Surrogate-model predictions

Q: What does ML-r2SCAN+rVV10 give for Pm-3n Nb3Au(100) on P-421m AgYTe2(001) (remark: this method failed a lab check: work of separation)?
A: The work of separation is 1.84 J/m².

Task: estimate the ML-r2SCAN+rVV10 result for TaN (10-10) (P-6m2) on top of Sr2TiO4 (001) (I4/mmm) (remark: this method failed a lab check: work of separation).
Answer: work of separation 0.65 J/m²

Task: estimate the ML-r2SCAN+rVV10 result for ZrB2 (11-20) (P6/mmm) on top of TaS3 (10-1) (P21/m).
Answer: work of separation 1.27 J/m²

Q: What does ML-r2SCAN+rVV10 give for Nb (110) (Im-3m) on top of CoPt (001) (P4/mmm)?
A: The work of separation is 5.41 J/m².

Task: estimate the ML-r2SCAN+rVV10 result for FeB (001) (Pnma) on top of Os (0001) (P63/mmc).
Answer: work of separation 4.48 J/m²

Q: What does ML-r2SCAN+rVV10 give for Pm-3m LaB6(111) on Pmmn Ag3Sn(100)?
A: The work of separation is 1.29 J/m².

Q: What does ML-r2SCAN+rVV10 give for Ti5Si3 (10-11) (P63/mcm) on top of Ti2InN (10-10) (P63/mmc)?
A: The work of separation is 2.45 J/m².

Q: What does ML-r2SCAN+rVV10 give for P63/mmc Tm(10-10) on Cmc21 Si2N2O(110) (remark: this method failed a lab check: work of separation)?
A: The work of separation is 3.26 J/m².

Q: What does ML-r2SCAN+rVV10 give for Cu2SnTe3 (010) (Imm2) on top of Cu (110) (Fm-3m)?
A: The work of separation is 1.71 J/m².

Q: What does ML-r2SCAN+rVV10 give for I4/mcm Cr5B3(001) on F-43m BeSe(100) (remark: this method failed a lab check: work of separation)?
A: The work of separation is 2.61 J/m².

Q: What does ML-r2SCAN+rVV10 give for YRh2 (110) (Fd-3m) on top of Au (111) (Fm-3m)?
A: The work of separation is 3.28 J/m².

Q: What does ML-r2SCAN+rVV10 give for AgCl (100) (Fm-3m) on top of BaSb2O6 (10-12) (P-31m)?
A: The work of separation is 0.7 J/m².

Q: What does ML-r2SCAN+rVV10 give for SiTe2 (0001) (P-3m1) on top of Mo3Ge (100) (Pm-3n)?
A: The work of separation is 2.6 J/m².

Q: What does ML-r2SCAN+rVV10 give for Cmcm YSi(001) on P63/mmc WS2(0001) (remark: this method failed a lab check: work of separation)?
A: The work of separation is 0.83 J/m².

Task: estimate the ML-r2SCAN+rVV10 result for NbAs (001) (I41md) on top of TiGa3 (112) (I4/mmm).
Answer: work of separation 3.78 J/m²

Q: What does ML-r2SCAN+rVV10 give for Co2B (110) (I4/mcm) on top of InP (110) (F-43m) (remark: this method failed a lab check: work of separation)?
A: The work of separation is 3.05 J/m².